Values estimated by a neural network for known or invented materials (not simulated directly):

We ran ML-HSE06+SOC on the junction between In0.5625Ga0.4375As0.125P0.875 and AlAsP (P fraction 0.1875), (001) orientation, at the in-plane lattice constant of GaAs (remark: this method failed a lab check) and found that its valence band offset (In0.5625Ga0.4375As0.125P0.875 relative to AlAs0.8125P0.1875) is 0.3 eV. When TaPd2 on AlGaAs2(001) is calculated with ML-r²SCAN, the specific interface energy γi is 0.7 J/m^2. We ran ML-r²SCAN+rVV10 on Cs2NaRhBr6 in P-3m1 and found that its CBM effective mass is 1.4 m₀. When Al4SiC2 in P63/mmc is calculated with ML-r²SCAN, the G-modulus is 97 GPa. We ran ML-r²SCAN on the interface between Fe3Si and ZnTe (110) and found that its specific interface energy γi is 2.2 J/m^2. We ran ML-r²SCAN on a-Al2O3-SiO2-Sc2O3 (41.3 mol% SiO2 and 8.7 mol% Sc2O3, balance Al2O3) (remark: a learned potential made the glass) and found that its energy of formation is -3.1 eV atom⁻¹. When TiN (001)/wurtzite-type GaN (10−10) is calculated with ML-r²SCAN+rVV10 with HSE06 band edges, the Schottky barrier to the conduction band is 0.8 eV. When the junction between β-(In0.25Ga0.75)2O3 and β-(Al0.375Ga0.625)2O3, (−201) orientation, at the in-plane lattice constant of β-Ga2O3 is calculated with an ML model of a dielectric-dependent hybrid+SOC (remark: this method failed a lab check), the valence band offset (β-In0.5Ga1.5O3 relative to β-Al0.75Ga1.25O3) is 0.4 eV.